Rough figures, taken from calculations and perturbed at random

compound & space group & case & functional & remark & result \\
\hline
zinc-blende gallium arsenide & F-43m, cubic & Ga_As–As_Ga center & approximate hybrid DFT (HSE06) & - & transition level above valence band (0/-2) 1.54 eV \\
β-gallium oxide & C2/m, monoclinic & F_O–F_O center & approximate hybrid DFT (HSE06) & at or just beyond a band edge in HSE06 & transition level above valence band (+2/0) 4.7 eV \\